Estimates for ideal, clean interfaces

| formula | theory | work of separation [J/m²] |
|---|---|---|
| R-3c Ni3C(01-12) on P63/mmc Tc(0001) | ML-predicted r²SCAN+rVV10 | 4.6 |
| P63mc BeO(10-10)/I-42d ZnSnP2(101) | ML-predicted r²SCAN+rVV10 | 0.4 |
| I41/amd YSi2(101)/P-3m1 Ti2O(0001) | ML-predicted r²SCAN+rVV10 | 3.7 |
| I4/mcm Nb5Si3(100) on Fm-3m HfN(100) | ML-predicted r²SCAN+rVV10 | 2.7 |